Estimates, from a fitted model

For each compound: ML-estimated lattice thermal conductivity [W m⁻¹ K⁻¹]; ML-estimated energy of formation [eV/atom]
NbAs$_{3}$ is 11.1 -0.46
LiGa(SnTe$_{3}$)$_{2}$ is 0.93 -0.44
SrYAgSe$_{3}$ is 1.48 -1.71
In$_{4}$Sn$_{0.69}$Te$_{7}$Pb$_{0.31}$ is 0.60 -0.39
Pb$_{0.37}$Ge$_{0.63}$S is 1.00 -0.45
SnSbTe$_{3}$ is 0.57 -0.19
HoZr$_{3}$TlTe$_{3}$S$_{5}$ is 1.43 -1.50
NaIn2Bi2 is 0.90 -0.18
Cu$_{3}$SiP$_{7}$ is 5.6 -0.22
Ca$_{0.06}$Sr$_{0.94}$Co$_{1.96}$As$_{2}$ is 4.70 -0.63
CeNi$_{1.3696}$Pt$_{0.3424}$As$_{2}$ is 3.06 -0.94
YbCd0.2Zn1.8Sb2 is 1.92 -0.52
YbPrCd2Bi3 is 1.11 -0.62
Pr1 S2 Tl1 is 1.23 -1.65
Sn$_{0.97}$TePb$_{0.03}$ is 2.48 -0.31
MgAg$_{3}$Sb$_{3}$S$_{7}$ is 0.51 -0.42
NbSiRu2 is 9.0 -0.63
Rb2Ba3Mn8P8 is 2.95 -0.82
Ce0.546Pr0.364Fe4Sb11.97 is 1.27 -0.23
Yb$_{9}$Rh$_{4}$P$_{9}$ is 4.50 -1.30
GdGa0.6B5.4 is 16.8 -0.46
LiP$_{2}$ is 3.59 -0.48
Ga$_{0.85}$Fe$_{0.15}$Sb is 5.0 -0.18
GeNTe$_{3}$ [P-31m] is 1.74 0.02